Y6SbSn2Se3 in C2/m was studied in ML-r2SCAN, where its interband imaginary permittivity ε″ at 0.5 eV equals 5.